glassy Si0.74Al0.21Y0.05O1.87 by ML-DFT (r2SCAN) (remark: a learned potential made the glass) -> energy of formation -2.99 eV/atom
NdCaSbO(102) surface (space group P4/nmm), from the bulk band edges by ML-DFT (r2SCAN) (remark: 4f levels left out) -> ionisation energy 3.42 eV
Nb2BiS6 (space group P2/c) by ML-DFT (r2SCAN) -> predicted bandgap 0.00 eV
tin dioxide (101) with a palladium(111) overlayer by ML-r²SCAN+rVV10 with HSE06 band edges -> electron injection barrier 0.36 eV
LaY(BO3)2(100) surface (space group Pmc21) by ML-DFT (r2SCAN) -> surface energy per unit area 0.98 J/m^2
glassy Hf0.54Ga0.36Sn0.1O1.82 by ML-r²SCAN+rVV10 (remark: a learned potential made the glass) -> Young's modulus 135 GPa
SnPbS2 (space group Pbcn) by ML-DFT (r2SCAN) -> electronic part of the relative permittivity (εel) 11.3
β-Al1.5In0.25Ga0.25O3/β-AlGa0.75In0.25O3 heterostructure, pseudomorphic on β-AlGaO3(−201) by an ML model of a dielectric-dependent hybrid + spin-orbit coupling (remark: this method failed a lab check) -> conduction band offset ΔEc (positive if lower in β-Al1.5In0.25Ga0.25O3) -0.39 eV